Rough figures, taken from calculations and perturbed at random

## AlAs (F-43m), interstitial Co atoms carrying total charge +1, zinc-blende, unpaired electrons: 2
approximate r2SCAN results
rate-limiting migration barrier (in all three dimensions): 0.89 eV

## ZnO, vacancy-assisted C on O sites (with V_O) [0], wurtzite
approximate r2SCAN results
migration energy (in all three dimensions): 2.47 eV

## TiN (Fm-3m), Ru_Ti with a neighbouring V_Ti, rock-salt
approximate r2SCAN results
remark: The lowest form has the vacancy as far from the guest as the definition allows, so they may repel, and be kept together only by the definition
hopping barrier for long-range diffusion (in all three dimensions): 4.04 eV

## rutile SnO2, Au_int [+3]
approximate r2SCAN results
energy barrier for diffusion (excluding formation) (along [0 0 1]): 0.59 eV

## Al2O3 (C2/m), interstitial Ag diffusion, θ-phase, charge +1
approximate r2SCAN results
remark: The lowest form's or the saddle's largest moves, in the smaller cell and then in HSE06, add up to over 0.8 Å, so HSE06's value is less sure
energy barrier for diffusion (excluding formation) (along [0 1 0]): 0.57 eV

## 3C-SiC, interstitial Fe atom in charge state 0, unpaired electrons: 2
approximate r2SCAN results
long-range migration barrier (in all three dimensions): 3.03 eV

## GaAs (F-43m), +1 state of Au atom at an interstitial site, zinc-blende
approximate r2SCAN results
migration barrier (in all three dimensions): 0.42 eV

## CaF2, Au_i with charge +1, fluorite-type
approximate HSE06 results
activation energy for migration (in all three dimensions): 0.83 eV